# Properties predicted by machine learning for possibly hypothetical materials (not calculations)

We ran ML-r²SCAN on a (111)-oriented GeAs$_{2}$S$_{5}$ surface (space group Pba2) and found that its ionization potential is 5.94 eV. We ran ML-HSE06 on NaSnF$_{5}$ (sodium tin fluoride) (space group C2/c) and found that its predicted energy gap is 7.04 eV. When a-Sn$_{0.42}$Se$_{0.38}$W$_{0.2}$ is calculated with ML-r2SCAN+rVV10 (remark: a learned potential made the glass), the formation energy is -0.12 eV per atom. When LiRhBi2 (space group Fddd) is calculated with ML-r²SCAN, the bare plasma frequency ω$_{pl}$ is 3.20 eV. We ran ML-r²SCAN on Ag$_{2}$CoMn$_{3}$Se$_{8}$ (silver cobalt manganese selenide) (space group R$\bar{3}$m) and found that its predicted energy gap is 0.00 eV. We ran ML-r2SCAN+D3 on a-Se$_{0.59}$Si$_{0.22}$S$_{0.11}$Ge$_{0.08}$ (remark: a learned potential made the glass) and found that its predicted band gap E$_{g}$ excluding band-tail states is 2.13 eV. When a (11$\bar{1}$)-oriented Ca$_{5}$Ge$_{2}$N$_{6}$ surface (space group C2/m) is calculated with ML-r2SCAN+rVV10, the ionization potential is 3.35 eV. When the AlAs$_{0.8125}$Sb$_{0.1875}$/Ge heterojunction, coherently strained to (001)-oriented GaSb is calculated with ML-HSE06 + SOC (remark: this method failed a lab check), the band offset CBM(Ge) − CBM(AlAs$_{0.8125}$Sb$_{0.1875}$) is -0.59 eV. We ran ML-HSE06 + SOC on the AlAs$_{0.1875}$P$_{0.8125}$/InP heterojunction, coherently strained to (001)-oriented InP (remark: this method failed a lab check) and found that its band offset VBM(AlAs$_{0.1875}$P$_{0.8125}$) − VBM(InP) is -0.08 eV. We ran ML-r2SCAN+rVV10 on a (312)-oriented Tl$_{4}$TeF$_{2}$ surface (space group I$\bar{4}$2d) and found that its surface energy is 0.31 J m⁻². We ran ML-r2SCAN with HSE06's shift on a-Si$_{0.6}$Hf$_{0.21}$P$_{0.19}$O$_{2.1}$ (remark: a learned potential made the glass; this method failed a lab check) and found that its predicted E$_{Tauc}$ is 6.53 eV. When SrCuSbS$_{3}$ (space group Pbam) is calculated with ML-r²SCAN, the r2SCAN electronic dielectric constant is 8.1.